Estimated by a model fitted to DFT

1. Fm-3m PrH2 (111)/I4/m Hf5Te4 (110) interface: ML-estimated r2SCAN+rVV10 work per unit area to separate the interface into two free surfaces 1.1 J/m2
2. Pm-3m ScRh3(100) on Fm-3m LaMg3(111): ML-estimated r2SCAN+rVV10 work per unit area to separate the interface into two free surfaces 3.65 J/m2
3. Fm-3m La (111)/Cmc21 MoP2 (111) interface: ML-estimated r2SCAN+rVV10 work per unit area to separate the interface into two free surfaces 2.91 J/m2
4. P63/mmc Ti2GaN (0001)/Cmce Bi2TeO6 (110) interface: ML-estimated r2SCAN+rVV10 (remark: this method failed a lab check: work of separation) work per unit area to separate the interface into two free surfaces 6.61 J/m2
5. Cmcm ZrGe2 (021)/F-43m CuI (110) interface: ML-estimated r2SCAN+rVV10 (remark: this method failed a lab check: work of separation) work per unit area to separate the interface into two free surfaces 0.82 J/m2
6. P-3m1 Ge2Sb2Te5 (0001)/I-42d SiO2 (110) interface: ML-estimated r2SCAN+rVV10 work per unit area to separate the interface into two free surfaces 0.33 J/m2
7. Pnnm PtGe2 (110)/P-3m1 Sc2C (0001) interface: ML-estimated r2SCAN+rVV10 work per unit area to separate the interface into two free surfaces 2.84 J/m2
8. Fm-3m Pt (110)/I4/mmm Pr2O2Te (103) interface: ML-estimated r2SCAN+rVV10 (remark: this method failed a lab check: work of separation) work per unit area to separate the interface into two free surfaces 2.14 J/m2